formula & space group & system & functional & remark & result \\
\hline
AcLiO8Sr3Te & P-1, #2 & - & ML-r2SCAN meta-GGA & - & ε_inf 3.58 \\
AsGeLa2Pd2 & P-6m2, #187 & - & ML-r2SCAN meta-GGA & - & shear modulus μ 33.4 GPa \\
In3O6Y(011) surface & P212121, #19 & - & ML-r2SCAN meta-GGA & - & valence band maximum below the vacuum level 5.86 eV \\
Ag2GeS2Se2Zn(100) surface & Fmm2, #42 & from the bulk band edges & ML-r2SCAN+rVV10 & - & valence band maximum below the vacuum level 5.69 eV \\
Ga4LaPt3 & P4/mmm, #123 & - & ML-r2SCAN meta-GGA & - & ωp 5.66 eV \\
Mg4TiNb3N8 & R-3m & - & ML-r2SCAN meta-GGA & - & ΔEf -1.33 eV/atom \\
K8Ag8Bi7GdCl40 & P-1 & (10-1) surface & ML-r2SCAN meta-GGA & - & valence band maximum below the vacuum level 6.25 eV \\
CoIn8La2(211) surface & P4/mmm, #123 & - & an ML model of the study of adsorption in HSE06+D4 (starting from r2SCAN's structures) & - & energy change on hydrogen adsorption using the HSE06 hybrid functional with Grimme's D4 dispersion -0.49 eV \\
Pd8Ru & P-62c, #190 & - & ML-DFT (PBEsol) & - & intrinsic resistivity at 300 K 19.8 micro-ohm cm \\
C2O & Cmcm, #63 & - & ML-r2SCAN+U & - & bulk elastic modulus 80 GPa \\
Cu(001) on LiCl(001) (rock salt structure) & - & - & ML-r2SCAN+rVV10 & this method failed a lab check & separation work 0.41 J m⁻² \\
MgNi6Sc2 & Cm, #8 & - & ML-r2SCAN meta-GGA & - & ωp 2.88 eV \\
AgZr in contact with silica & - & - & ML-r2SCAN meta-GGA & a learned potential made the glass; this method failed a lab check & eWF 3.83 eV \\
C16H10O6 & P21/c & - & ML-HSE06, on the structure from r2SCAN+rVV10 & - & ion-clamped dielectric constant from the HSE06 hybrid functional 3.17 \\
Np2Rb2S6Y & C2/m, #12 & - & ML-HSE06 hybrid DFT & - & predicted electronic band gap 0.47 eV \\
Rb3Na2Ir5O10 & P-421c & - & ML-r2SCAN meta-GGA & - & effective hole mass 4.3 m_e \\
β-(AlxGa1−x)2O3 (x = 0.375)/β-Al0.75In0.5Ga0.75O3 heterojunction, strained to β-AlGaO3 (001) & - & - & an ML model of a dielectric-dependent hybrid+SOC & this method failed a lab check & Ec(β-Al0.75In0.5Ga0.75O3) - Ec(β-Al0.75Ga1.25O3) -0.75 eV \\
Co2NbW & C2/m, #12 & neutral vacancy on the Nb sublattice, Nb-rich regime & ML-r2SCAN meta-GGA & - & E_f 2.90 eV \\
zinc selenide/GaAs1−xSbx (x = 0.3125) heterojunction, strained to Ge (110) & - & - & ML-HSE06+SOC & this method failed a lab check & Ec(GaAs0.6875Sb0.3125) - Ec(ZnSe) 0.02 eV \\
α-Ga2O3(0001) with a titanium phosphide overlayer & - & - & ML-r2SCAN with HSE06 band edges & this method failed a lab check & φBn 0.26 eV \\
Co2Nb9S6 & P-62m, #189 & - & ML-HSE06 hybrid DFT & - & predicted electronic band gap 0.00 eV \\
C4NbPu2V2 & P-4m2, #115 & - & ML-r2SCAN meta-GGA & - & predicted electronic band gap 0.00 eV \\
amorphous Fe0.51Co0.29Zr0.2 & - & - & ML-r2SCAN meta-GGA & a learned potential made the glass & density ρ 7.72 g/cc \\
La3O6Sc & R-3, #148 & - & ML-r2SCAN+rVV10 & - & shear modulus μ 46.2 GPa \\
crystalline GaTiC2 in contact with hafnium oxide & - & - & ML-r2SCAN meta-GGA & a learned potential made the glass; this method failed a lab check & eWF 3.72 eV \\
ordered Cs0.5Rb0.5CSN & Pnma, #62 & - & ML-r2SCAN+rVV10 & - & ΔEf -0.56 eV/atom \\
amorphous Ti57Sr21Zr13Al9 oxide & - & - & ML-r2SCAN+rVV10 & a learned potential made the glass & E 102 GPa \\
InxAl1−xAs (x = 0.75)/InxAl1−xAs (x = 0.8125) heterojunction, strained to In0.3125Al0.6875As0.4375Sb0.5625 (001) & - & - & ML-HSE06+SOC & this method failed a lab check & Ev(In0.75Al0.25As) - Ev(In0.8125Al0.1875As) -0.01 eV \\
H21C13N10ClO3 & P21, #4 & - & ML-r2SCAN+rVV10 & - & electron effective mass m* 9.6 m_e \\
silicon(110) with an iridium oxide overlayer & - & - & ML-r2SCAN with HSE06 band edges & this method failed a lab check & φBn 0.46 eV \\
orthorhombic FeAl6(001)/cubic zirconia(111) stack & - & - & ML-r2SCAN+rVV10 with HSE06 band edges & this method failed a lab check & φBn 0.78 eV \\
CdCsLuTe3(010) surface & Cmcm, #63 & - & ML-r2SCAN meta-GGA & - & valence band maximum below the vacuum level 2.72 eV \\